CuPdTi(001) surface (Pnma, #62) by ML-r2SCAN meta-GGA -> E<sub>vac</sub> − E<sub>F</sub> 4.5 eV
Ni<sub>3</sub>MgLaB(11-22) surface (P6/mmm, #191) by ML-r2SCAN+rVV10 -> E<sub>vac</sub> − E<sub>F</sub> 3.4 eV
InIrBa<sub>4</sub>(111) surface (C2/c, #15) by ML-r2SCAN meta-GGA -> E<sub>vac</sub> − E<sub>F</sub> 2.2 eV
Y<sub>5</sub>Ge<sub>2</sub>Sb(411) surface (I4/mcm, #140) by ML-r2SCAN+rVV10 -> E<sub>vac</sub> − E<sub>F</sub> 3.3 eV
SnZn<sub>2</sub>Ti(111) surface (P4/mmm, #123) by ML-r2SCAN meta-GGA -> E<sub>vac</sub> − E<sub>F</sub> 4.4 eV
BaVPt<sub>2</sub>(010) surface (Cm, #8) by ML-r2SCAN meta-GGA -> E<sub>vac</sub> − E<sub>F</sub> 2.8 eV
Pt<sub>4</sub>Pd<sub>3</sub>CuCo<sub>9</sub>(01-18) surface (R3m, #160) by ML-r2SCAN meta-GGA -> E<sub>vac</sub> − E<sub>F</sub> 4.9 eV
Nb<sub>3</sub>C<sub>2</sub>(31-1) surface (C2/m, #12) by ML-r2SCAN meta-GGA -> E<sub>vac</sub> − E<sub>F</sub> 3.8 eV